| compound | space group | system | theory | remark | result |
|---|---|---|---|---|---|
| 50.4Ta2O5-42.5TiO2-7.1La2O3 glass (mol%) | - | - | ML-r2SCAN with HSE06's shift | a learned potential made the glass; this method failed a lab check | predicted Tauc-plot optical bandgap 4.39 eV |
| LaB2 | I41/amd | (112) surface | ML-r²SCAN | - | work function φ 2.46 eV |
| CsLaCdSe3 | Cmcm, no. 63 | - | ML-r2SCAN+rVV10 | - | K0 24.0 GPa |
| SnNb4O12 | P-4 | Sn and Nb on each other's sites, charge: 0 | ML-r²SCAN | - | antisite pair formation energy (nearby sites) 0.55 eV |
| Sb2Te2Se (0001) deposited on MgO (100) | - | - | ML-r2SCAN+rVV10 | this method failed a lab check | W_sep 0.33 J m-2 |
| amorphous Si63Ta32Al5 oxynitride with 12% N | - | - | ML-HSE | a learned potential made the glass | predicted band gap (tail states included) 3.94 eV |
| NaLa3GeSe3 | I4132, no. 214 | La and Ge on each other's sites, charge: 0 | ML-r2SCAN+rVV10 | - | antisite pair formation energy (nearby sites) 5.51 eV |
| CaxPb1−xHfO3 (x = 0.5)/SrZrxHf1−xO3 (x = 0.75) heterojunction, strained to Y0.5Bi0.5Sc0.75Lu0.25O3 (001) | - | - | an ML model of a dielectric-dependent hybrid + SOC | this method failed a lab check | hole barrier from Ca0.5Pb0.5HfO3 into SrZr0.75Hf0.25O3 1.54 eV |
| V2Cu2Pd3S4(112) | Cmcm, no. 63 | - | ML-RPBE | - | RPBE ΔE_ads(*H) -0.12 eV |
| Mg(0001) on Al2SiO5(001) (andalusite structure) | - | - | ML-r2SCAN+rVV10 with HSE06 band edges | - | Schottky barrier Φn 2.41 eV |
| SrCu2Al3 | P6/mmm, no. 191 | - | ML-r2SCAN+rVV10 | - | predicted bandgap 0.00 eV |
| SrZr(PO4)2 | P-1, no. 2 | substitutional aluminum on the zirconium site | ML-r2SCAN with HSE06 band edges | further charges may be stable | charge-state transition level (0/−) referenced to the VBM 1.76 eV |